Estimates for ideal, clean interfaces

tin(100) [I4₁/amd] on top of beryllium silicon nitride (100) [Pna2₁] / surrogate r²SCAN+rVV10 (remark: this method failed a lab check: work of separation) / work of separation: 1.5 J/m²
HoTl(111) [Pm3̄m] on top of vanadium aluminum carbide (0001) [P6₃/mmc] / surrogate r²SCAN+rVV10 / work of separation: 3.1 J/m²
R-3m Sb2Te3(0001) on I4/mmm Ba4As2O(110) / surrogate r²SCAN+rVV10 / work of separation: 0.4 J/m²
titanium trialuminide (112) [I4/mmm] on top of actinium(100) [Fm3̄m] / surrogate r²SCAN+rVV10 / work of separation: 1.9 J/m²
cobalt disilicide (110) [Fm3̄m] on top of potassium oxide (110) [Fm3̄m] / surrogate r²SCAN+rVV10 (remark: this method failed a lab check: work of separation) / work of separation: 1.2 J/m²
Pd₂Ge(112̄1) [P6̄2m] on top of LiPd(0001) [P6̄m2] / surrogate r²SCAN+rVV10 / work of separation: 2.6 J/m²
P63/mmc Hf(10-11) on P42/mnm CoGa3(100) / surrogate r²SCAN+rVV10 / work of separation: 3.5 J/m²
P63/mmc Li3As(0001) on R-3m Al4C3(0001) / surrogate r²SCAN+rVV10 / work of separation: 0.7 J/m²
zirconium germanate (001) [I4₁/a] on top of barium trisulfide (001) [P4̄2₁m] / surrogate r²SCAN+rVV10 / work of separation: 0.5 J/m²